Rough figures, taken from calculations and perturbed at random

At the approximate HSE06 level, the v_Hf–F_O pair in HfO2 (space group Pca21) (remark: F_O–v_Hf(+1) can rearrange into a lower defect; the host may rearrange around F_O–v_Hf(+1); F_O–v_Hf can rearrange into a lower defect; v_Hf(0) can rearrange into a lower defect; the host may rearrange around v_Hf(0); v_Hf can rearrange into a lower defect) shows an Eb (> 0 is attractive) for F_O[+] + v_Hf[0] → (F_O-v_Hf)[+] of 0.6 eV.